Estimates, from a fitted model

ML-estimated elastic constant C12 [GPa]
Pt0.5Re0.5, 197
DyNi₂B₂N, 150
ReBr2.8Cl0.3 (space group P63/mcm), 7.9
Al₀.₃Pt₃.₇, 221
Mo₃Sb₆.₅₇Te₀.₄₃, 74
Sc₀.₉₅La₀.₀₅, 40.2
La₃NaMgAs₄, 34.4
Rb2Y3AgBiI15, 11.0